Estimates, from a fitted model

# ML-estimated hardness H [GPa]; ML-estimated bulk modulus [gigapascals]
Ti2Al0.9Sn0.1C | 5.2, 142
titanium niobium gallium carbide TiNbGaC (No. 194) | 4.5, 183
hafnium tantalum oxide HfTa2O7 | 9, 174
CuHgS4SnTl | 1.5, 46.0
gadolinium manganese silicide Gd3MnSi2 | 5.0, 71
gold nickel selenide Au0.03Ni2.97Se2 | 2.2, 108
titanium tantalum carbide Ti0.2Ta0.8C (No. 225) | 27, 326
Sm-Li-Cd compound SmLi4Cd2 | 1.4, 30.1
Cs-Pt compound CsPt | 1.2, 25.3
H2Co6Si | 6.2, 193
sodium palladium silicide NaPd0.02Si0.98 | 1.9, 23.9
MgGeP2 | 8, 71
Al3Zn6As4P3 | 5.3, 71
iron cobalt boride Fe2CoB2 (No. 65) | 12, 230
Hf4Co7Si6 | 13, 197
Eu-Ir-Bi compound EuIrBi3 | 2.1, 64